Machine-learning estimates, not calculations

Task: estimate the surrogate r²SCAN+rVV10 result for Hf(0001)/Hf5Si3(10-10).
Answer: work of separation 4.04 J/m²

Task: estimate the surrogate r²SCAN+rVV10 result for P63/mmc Er(0001) on P42/nmc ZrO2(100) (remark: this method failed a lab check: work of separation).
Answer: work of separation 2.08 J/m²

Task: estimate the surrogate r²SCAN+rVV10 result for Imma BaAg2(112) on P4/mbm V3B2(100).
Answer: work of separation 2.39 J/m²

Q: What does surrogate r²SCAN+rVV10 give for Cmcm Zr3AlN(010) on Pnma Ca3SiO(001) (remark: this method failed a lab check: work of separation)?
A: The work of separation is 1.55 J/m².

Task: estimate the surrogate r²SCAN+rVV10 result for Ti5Si3(0001)/CaCrO4(100) (remark: this method failed a lab check: work of separation).
Answer: work of separation 3.33 J/m²

Q: What does surrogate r²SCAN+rVV10 give for V3Ge(110)/HfN(100)?
A: The work of separation is 4.41 J/m².

Q: What does surrogate r²SCAN+rVV10 give for MgRh2O4(110)/cubic CdSe(110)?
A: The work of separation is 1.74 J/m².

Q: What does surrogate r²SCAN+rVV10 give for TbHg(110)/NaNO3(10-11) (remark: this method failed a lab check: work of separation)?
A: The work of separation is 1.37 J/m².

Q: What does surrogate r²SCAN+rVV10 give for AgYTe2(001)/Cs2SnCl6(100)?
A: The work of separation is 0.35 J/m².

Task: estimate the surrogate r²SCAN+rVV10 result for NbIr(100)/Bi2Al4O9(010) (remark: this method failed a lab check: work of separation).
Answer: work of separation 2.95 J/m²

Task: estimate the surrogate r²SCAN+rVV10 result for Pm-3m TbHg(110) on Pnma CoB(110).
Answer: work of separation 3.37 J/m²

Q: What does surrogate r²SCAN+rVV10 give for CaSe(100)/BeO(10-10)?
A: The work of separation is 1.2 J/m².

Q: What does surrogate r²SCAN+rVV10 give for AlP(111)A/SrMg2As2(0001)?
A: The work of separation is 1.17 J/m².

Q: What does surrogate r²SCAN+rVV10 give for R-3m PtCoO2(11-20) on P-3m1 SrMg2Bi2(10-11) (remark: this method failed a lab check: work of separation)?
A: The work of separation is 1.8 J/m².

Task: estimate the surrogate r²SCAN+rVV10 result for BeTe(100)/LaInO3(100).
Answer: work of separation 1.06 J/m²

Task: estimate the surrogate r²SCAN+rVV10 result for P6422 TaSi2(10-10) on Fm-3m Au(100).
Answer: work of separation 2.96 J/m²